A fitted model's guesses for real and hypothetical materials (not first-principles results):

formula; space group; system; method; remark; result
Ca2S(SH)2; P21; -; ML-HSE06+D3; -; enthalpy of formation -1.38 eV/atom
junction between In0.5Al0.375Ga0.125As0.4375Sb0.5625 and Al0.125Ga0.875Sb, coherently strained to (001)-oriented GaSb; -; -; ML-HSE06 + spin-orbit coupling; this method failed a lab check; band offset CBM(Al0.125Ga0.875Sb) − CBM(In0.5Al0.375Ga0.125As0.4375Sb0.5625) 0.22 eV
Ta2NbSi; P4_2/n; (1 5 0)-oriented surface; ML-GGA-PBEsol; -; surface energy 2.80 J/m²
fcc platinum; -; La in dilute solid solution; ML-r²SCAN; -; solution enthalpy referenced to the pure solute element -2.50 eV